Approximate values from a learned model for real and hypothetical materials (not calculations)

crystal  symmetry  system  method  remark  result
AlAs  F4̄3m, #216  point defect Pd_Al  ML-DD-RSH-CAM  further charges may be stable  (+/0) level relative to the valence band maximum 0.48 eV
Fe₂(TeO₄)₃  R3̄, #148  -  ML-DFT (r2SCAN)  without LO-TO splitting  highest-frequency Γ mode without LO–TO splitting 848 1/cm
γ-TaON  -  point defect Nd_Ta  ML-hybrid DFT (HSE06)  further charges may be stable; 4f levels left out  (+/0) level relative to the valence band maximum 1.02 eV
monolayer Sb2Te3 on Os(10-10)  -  -  ML-r²SCAN+rVV10  -  rigid work of separation 3.36 J m-2
Hf2Co2Cu  Immm  -  ML-DFT (r2SCAN)  -  G 47.7 GPa
LiAg2AsO4  P-42c  -  ML-DFT (r2SCAN)  without LO-TO splitting  highest-frequency Γ mode without LO–TO splitting 808 1/cm
amorphous Zn54Si33S13 oxide  -  -  ML-r²SCAN+rVV10  a learned potential made the glass  energy of formation ΔEf -2.25 eV/atom
amorphous Y57Si37Mg6 oxynitride with 37% N  -  -  an ML model of a learned potential  -  volumetric mass density 4.37 g/cc
ZrNb12Al4GaSi2  P63/mmc  -  ML-DFT (r2SCAN)  -  plasma energy 2.64 eV
In2GaN3  I-4  -  ML-DFT (r2SCAN)  -  bulk elastic modulus 155 GPa
EuGaGe  P6₃/mmc, #194  (0001) face  ML-DFT (r2SCAN)  -  E_surf 1.03 J m-2
α-Rh₂O₃  -  oxygen vacancy hopping, ion charge: -2, path: the easiest  ML-HSE06 on a learned potential's paths  -  migration barrier 2.20 eV
Ni12PtSb3  P4/mmm  -  ML-DFT (r2SCAN)  -  plasma energy 2.50 eV
HfGeIrO₆  P312, #149  -  ML-DFT (r2SCAN)  -  effective hole mass 3.16 m0
Ta₅Si₃ (110) [I4/mcm] on top of NdAlO₃ (112̄0) [R3̄c]  -  -  ML-r²SCAN+rVV10  this method failed a lab check  ideal work of separation 2.20 J m-2
Al₂Pt₂O₇  Fd3̄m, #227  -  ML-DFT (r2SCAN)  -  formation energy from the elements -1.74 eV/atom